ZrWSi (P-62m), (11-21) surface / ML-r2SCAN / work function 4.3 eV
Sr<sub>3</sub>As<sub>4</sub>(110) covered by Cs<sub>2</sub>TeBr<sub>6</sub>(100) / ML-r2SCAN+rVV10 (remark: this method failed a lab check) / work of separation 0.3 J/m²
BaLi<sub>2</sub>Te<sub>2</sub> (C2/m) / ML-r2SCAN+rVV10 / estimated band gap 2.2 eV
Sr<sub>3</sub>GeO(010) covered by CaF<sub>2</sub>(111), lattice match 2 / ML-r2SCAN+rVV10 (remark: this method failed a lab check) / work of separation 0.7 J/m²
La6WO12 (R-3), (01-12) surface / ML-r2SCAN / surface energy 0.9 J/m2
Al3Sc(111) on N-ended MoN(11−20) (δ-MoN structure) / ML-r2SCAN+rVV10 (remark: this method failed a lab check) / work of separation 2.4 J/m²
Al<sub>2</sub>CdSiAs<sub>4</sub> (I-4), Vac<sub>Si</sub> center / ML-r2SCAN+rVV10 with HSE06 band edges (remark: further charges may be stable) / transition level above valence band (+1/0) 0.6 eV
Zr (P63/mmc), dilute Mg solute / ML-r2SCAN / heat of solution from its element 0.2 eV
Sn (I4<sub>1</sub>/amd), dilute solid solution of silver / ML-r2SCAN / heat of solution from its element 0.4 eV
a-SiO<sub>2</sub>–La<sub>2</sub>O<sub>3</sub>–Ta<sub>2</sub>O<sub>5</sub> (69.3 mol% SiO<sub>2</sub>, 16.3 mol% La<sub>2</sub>O<sub>3</sub>, 14.4 mol% Ta<sub>2</sub>O<sub>5</sub>) / ML-HSE06 (remark: a learned potential made the glass) / estimated gap with tail states 5.4 eV
In0.375Ga0.625Sb/MgSe on GaSb(001) / ML-HSE06 + spin-orbit coupling (remark: this method failed a lab check) / hole barrier from the first layer into the second 2.4 eV
a-Ga<sub>2</sub>O<sub>3</sub>–Al<sub>2</sub>O<sub>3</sub>–Ta<sub>2</sub>O<sub>5</sub> (40 mol% Ga<sub>2</sub>O<sub>3</sub>, 33 mol% Al<sub>2</sub>O<sub>3</sub>, 27 mol% Ta<sub>2</sub>O<sub>5</sub>) / an ML model of a learned potential / density 5.0 g/cm³
La3Al6Co2Sn2 (P-3), (0001) surface / an ML model of the study of adsorption in HSE06 (starting from r2SCAN's structures) / adsorption energy of H by HSE06 -0.5 eV
Im-3m Mo(100) on P42/mnm RuIn3(100) / ML-r2SCAN+rVV10 (remark: this method failed a lab check) / work of separation 3.6 J/m²
W<sub>2</sub>Pd<sub>3</sub>Bi<sub>15</sub>O<sub>5</sub> (Pm-3m), (111)-oriented surface / ML-r2SCAN+rVV10 / work function 4.2 eV
ZrHf<sub>3</sub>N (Pmn2<sub>1</sub>) / ML-r2SCAN / estimated band gap 0.0 eV
AgTi<sub>3</sub>Mg<sub>3</sub>Ge<sub>6</sub>S<sub>10</sub> (P-4m2) / ML-r2SCAN+D4 / bulk modulus 74 GPa
PdNb electrode on a-HfO<sub>2</sub> / ML-r2SCAN (remark: a learned potential made the glass) / unrelaxed work of separation 2.2 J/m²
BrAl<sub>2</sub>Ti<sub>6</sub>N<sub>9</sub> (R3m) / ML-r2SCAN / estimated band gap 0.0 eV
Hf (P6<sub>3</sub>/mmc), dilute solid solution of arsenic / ML-r2SCAN / heat of solution from its element -0.7 eV
Nb<sub>4</sub>CsBr<sub>11</sub> (Pmma), O<sub>Br</sub> center / ML-r2SCAN+rVV10 with HSE06 band edges (remark: further charges may be stable) / transition level above valence band (0/-1) 1.0 eV
Pt<sub>2</sub>Ge/GaAs(110) interface / ML-r2SCAN with HSE06 band edges (remark: this method failed a lab check) / electron barrier 0.7 eV
Au<sub>2</sub>ScCa (Fm-3m), (211)-oriented surface / ML-r2SCAN / surface energy 1.0 J/m2
IrO<sub>2</sub>(110)/single-layer BiOBr / ML-r2SCAN+rVV10 with HSE06 band edges (remark: this method failed a lab check) / electron barrier 0.1 eV